However they are worded, all statements below give machine-learned estimates of the named method's results, not calculations or measurements. Some random noise has been added.

ML-predicted HSE06 predicts the trapping energy (energy released when the neutral cluster binds one more neutral interstitial) for the complex formed when an interstitial cobalt atom joins the dopant-decorated vacancy As2V in α-germanium to be 2.6 eV.
Our ML-predicted r2SCAN estimate of the segregation energy (energy change on moving the dopant from inside the semiconductor to its most stable interface site) for an extra copper atom between lattice sites in the interfacial region of WN/Si(110) (remark: an idealized interface) is -1.1 eV.
Modelling the Pt-W pair (Pt_i–W_B) in hexagonal BN with ML-predicted HSE06, one finds that the binding energy Eb (neutral defects, positive = bound) is 1.8 eV.
If you need the complex binding energy (neutral pair from neutral constituents, positive means attraction) for O on Sb's site next to interstitial Fe in zinc-blende GaSb (F-43m), ML-predicted HSE06 gives 1.93 eV.
For a system consisting of the (Wᵢ–Ruᵢ) defect complex in quartz-type GeO₂, the ML-predicted HSE06 pair binding energy (positive means attraction) for neutral defects is about 2.5 eV.
Estimated association energy (positive if bound) for neutral defects for a chromium interstitial defect neighboring tellurium at a substitutional site in Ge (ML-predicted HSE06): 0.6 eV.
ML-predicted HSE06 | a cadmium–ruthenium defect pair (Cd_Ge–Ru_Ge) in diamond-cubic germanium | binding energy (positive if they attract) (between neutral defects) | about 0.2 eV
